Values estimated by a neural network for real and hypothetical materials:

With ML-DFT-r2SCAN, we obtain for Tc<sub>2</sub>Ta<sub>4</sub>O<sub>17</sub>(0001) surface in P321 an ionization energy of 8.79 eV. With ML-DFT-r2SCAN, we obtain for the (110) surface of Y8Sc23TcO48 in P2 an ionization energy of 3.43 eV. With ML-r²SCAN+U, we obtain for the (100) surface of CdFe7Cl16 in Immm an ionization energy of 6.25 eV. Calculations on a (110)-oriented surface of ZnGeN<sub>2</sub> (zinc germanium dinitride) in Pna2<sub>1</sub> with ML-DFT-r2SCAN yield an ionization energy of 5.37 eV. With ML-DFT-r2SCAN, we obtain for NbBi<sub>2</sub>Cs<sub>3</sub>P<sub>2</sub>O<sub>12</sub>(010) surface in Cc an ionization energy of 4.98 eV. With ML-DFT-r2SCAN, we obtain for IrSc<sub>2</sub>O<sub>6</sub>(10-11) surface in P321 an ionization energy of 6.27 eV. Calculations on C<sub>8</sub>H<sub>16</sub>Cl<sub>2</sub>O<sub>4</sub>Pu(010) surface in P-1 with ML-r²SCAN+rVV10 yield an ionization energy of 6.37 eV. With ML-DFT-r2SCAN, we obtain for SnCs<sub>2</sub>Te<sub>3</sub>(001) surface in Cmcm an ionization energy of 4.62 eV. With ML-DFT-r2SCAN, we obtain for InFeO<sub>3</sub>(201) surface in P-1 an ionization energy of 5.77 eV. Calculations on stannite copper magnesium tin selenide(211) surface with ML-DFT-r2SCAN yield an ionization energy of 5.23 eV. With ML-r²SCAN+rVV10, we obtain for HgMg<sub>3</sub>S<sub>4</sub>(0001) surface in P-3m1 an ionization energy of 6.01 eV. With ML-DFT-PBEsol, we obtain for Sb<sub>2</sub>P<sub>3</sub>N<sub>7</sub>(110) surface in C2/c an ionization energy of 5.57 eV.